Task: estimate the ML-r2SCAN result for Y2CoIr4P3 (space group No. 115).
Answer: tensile modulus 220 GPa

Task: estimate the ML-r2SCAN result for Hf5S3 (space group No. 62).
Answer: tensile modulus 179 GPa

Task: estimate the ML-r²SCAN+rVV10 result for Na2YAcS4 (space group P2/m).
Answer: tensile modulus 72 GPa

Q: What does ML-r2SCAN give for Mn3AlSnPd4 (space group No. 83)?
A: The tensile modulus is 115 GPa.

Q: What does ML-r2SCAN give for CsNa2GaPPd3 (space group No. 38)?
A: The tensile modulus is 36.0 GPa.

Task: estimate the ML-r²SCAN+rVV10 result for PtSeF2 (space group C222).
Answer: tensile modulus 43.2 GPa

Task: estimate the ML-r2SCAN result for Li2YZrN3 (space group No. 11).
Answer: tensile modulus 250 GPa

Q: What does ML-r2SCAN give for Ca4Cd2Cu4Te5Se3 (space group P212121)?
A: The tensile modulus is 64 GPa.

Task: estimate the ML-r²SCAN+U result for K4CrO5 (space group No. 6).
Answer: tensile modulus 33.6 GPa

Q: What does ML-r2SCAN give for Y2Sb3 (space group No. 63)?
A: The tensile modulus is 84 GPa.

Q: What does ML-r2SCAN give for RbSr2GdBa12O16 (space group P3)?
A: The tensile modulus is 91 GPa.

Q: What does ML-r2SCAN give for Ba8ZnGa2 (space group No. 156)?
A: The tensile modulus is 17.6 GPa.

Q: What does ML-r2SCAN give for Pr4Pt (space group No. 7)?
A: The tensile modulus is 42.5 GPa.

Task: estimate the ML-r2SCAN result for SnSe2O5 (space group No. 51).
Answer: tensile modulus 52 GPa

Q: What does ML-r2SCAN give for beryllium diboride (space group No. 186)?
A: The tensile modulus is 351 GPa.

Q: What does ML-r2SCAN give for Sc6Zn5Ga (space group No. 65)?
A: The tensile modulus is 127 GPa.

Task: estimate the ML-r²SCAN+rVV10 result for Te2S5 (space group P-1).
Answer: tensile modulus 23.6 GPa

Task: estimate the ML-r²SCAN+rVV10 result for ordered Hf1.5Ti4.5H6S4O (space group No. 1).
Answer: tensile modulus 167 GPa

Q: What does ML-r2SCAN give for PH4CaBr3 (space group No. 26)?
A: The tensile modulus is 16.9 GPa.

Q: What does ML-r2SCAN give for VZnNi7Pd3 (space group No. 15)?
A: The tensile modulus is 205 GPa.

Q: What does ML-r2SCAN give for Y3Ru2ZnIn3 (space group P-62m)?
A: The tensile modulus is 89 GPa.

Task: estimate the ML-r²SCAN+rVV10 result for TaCo5 (space group No. 162).
Answer: tensile modulus 231 GPa

Q: What does ML-r2SCAN give for Mg32Zn3Cu8As (space group No. 162)?
A: The tensile modulus is 66 GPa.

Task: estimate the ML-r2SCAN result for La15Mg8Ru27 (space group No. 195).
Answer: tensile modulus 72 GPa

Task: estimate the ML-r²SCAN+rVV10 result for Sr2MgPAs (space group No. 36).
Answer: tensile modulus 75 GPa

Q: What does ML-r2SCAN give for RuZn6Ga6 (space group No. 71)?
A: The tensile modulus is 113 GPa.

Q: What does ML-r2SCAN give for HfPd4Rh (space group No. 216)?
A: The tensile modulus is 214 GPa.

Q: What does ML-r2SCAN give for Cs3ZrTiC15S (space group P1)?
A: The tensile modulus is 102 GPa.

Task: estimate the ML-r2SCAN result for BiBO3 (space group P21/c).
Answer: tensile modulus 82 GPa

Task: estimate the ML-r2SCAN result for Tl2PbBi (space group No. 99).
Answer: tensile modulus 23.3 GPa

Task: estimate the ML-r2SCAN result for BrAsF6 (space group P-31c).
Answer: tensile modulus 21.0 GPa

Task: estimate the ML-r2SCAN result for ordered Ti10Al3.5Ga3.5N6 (space group No. 10).
Answer: tensile modulus 277 GPa